Machine-learning estimates for known or invented materials:

[ML-r2SCAN] ordered ScAs₀.₅Sb₀.₅ (space group R-3m, no. 166): formation energy per atom = -1.34 eV atom⁻¹
[ML-r2SCAN] SrZrGe (space group Pnma): formation energy per atom = -0.53 eV atom⁻¹